Machine-learning estimates, not calculations

When As on Sn's site next to interstitial N in rutile SnO2 (P42/mnm) is calculated with ML-estimated HSE, the pairing energy for EF = Ev + Eg/2 (isolated defects minus complex) is 0.17 eV.
When the complex formed by F at an interstitial site and Li at an interstitial site in cuprite cuprous oxide is calculated with surrogate HSE, the pairing energy for neutral defects (isolated defects minus complex) is 2.43 eV.
We ran ML-HSE on the complex formed by Zn-site Al and Zn-site Sn in cubic zinc selenide and found that its pairing energy for EF = Ev + Eg/2 (isolated defects minus complex) is -0.58 eV.
We ran ML-predicted HSE on the complex formed by N-site As and Si-site Fe in beta-silicon nitride (P6_3/m, no. 176) and found that its pairing energy for As_N^•• + Fe_Si^• ⇌ (As_N-Fe_Si)^••• (isolated defects minus complex) is 2.1 eV.
We ran ML-predicted HSE on the complex formed by K at an interstitial site and O at an interstitial site in c-silicon and found that its pairing energy for K_i^• + O_i^× ⇌ (K_i-O_i)^• (isolated defects minus complex) is 0.38 eV.
We ran ML-predicted HSE on the complex formed by B-site Ca and H at an interstitial site in zinc-blende boron nitride and found that its pairing energy for p-type limit, EF = Ev (isolated defects minus complex) is 1.45 eV.
When the complex formed by Ga-site Sb and O-site Te in monoclinic gallium oxide is calculated with ML-HSE, the pairing energy for Sb_Ga^•• + Te_O^× ⇌ (Sb_Ga-Te_O)^•• (isolated defects minus complex) is 0.1 eV.
We ran ML-predicted HSE on the complex formed by N-site Se and O-site Te in sinoite (disilicon dinitride oxide) and found that its pairing energy for Se_N^• + Te_O^• ⇌ (Se_N-Te_O)^•• (isolated defects minus complex) is -0.26 eV.